GdHoH2Se2O10 (space group P21/c) by ML-r2SCAN -> hole mass 11 m_e
Pb3Mn2O7 (space group Cmc21) by ML-r2SCAN+U -> hole mass 2.1 m_e
orthorhombic CsAlSiO4 (space group Imm2) by ML-r2SCAN -> hole mass 4 m_e
orthorhombic Sr2LaInTe5 (space group Cmc2_1) by ML-r2SCAN+rVV10 -> hole mass 0.8 m_e
rhombohedral In13GeBi3Te18Se4 (space group R32) by ML-r2SCAN+rVV10 -> hole mass 1.5 m_e
tetragonal Rb2GaSe2Cl5 (space group I4/mmm) by ML-r2SCAN+rVV10 -> hole mass 2.7 m_e
tetragonal K2Cd2AsI3 (space group P-4m2) by ML-r2SCAN+rVV10 -> hole mass 0.8 m_e
tetragonal Al2SiO5 (space group I4_1/amd) by ML-r2SCAN -> hole mass 2.4 m_e
rhombohedral Ti2FeNiSb2 (space group R3m) by ML-r2SCAN -> hole mass 1.7 m_e
monoclinic B8O (space group Cm) by ML-r2SCAN -> hole mass 0.6 m_e
tetragonal LiSb2H11 (space group I4/mcm) by ML-r2SCAN -> hole mass 1.0 m_e
orthorhombic La2ZrTiO6 (space group Pnma) by ML-r2SCAN+U -> hole mass 6 m_e